Machine-learning estimates, not calculations

{"formula": "N-terminated MoN (11−20) with a TiAl (101) overlayer", "xc": "ML-predicted r²SCAN+rVV10", "remark": "this method has passed no lab check, and failed one on pairs that react", "work of separation [J/m²]": 3.54}
{"formula": "orthorhombic KAs (001) on top of cubic Ag2O (100)", "xc": "ML-predicted r²SCAN+rVV10", "work of separation [J/m²]": 1.45}
{"formula": "cubic VH2 (111) on top of orthorhombic HfTe5 (010)", "xc": "ML-predicted r²SCAN+rVV10", "work of separation [J/m²]": 0.49}
{"formula": "I-42d MgGeP2(101) on P42/mnm MgH2(101)", "xc": "ML-predicted r²SCAN+rVV10", "work of separation [J/m²]": 0.98}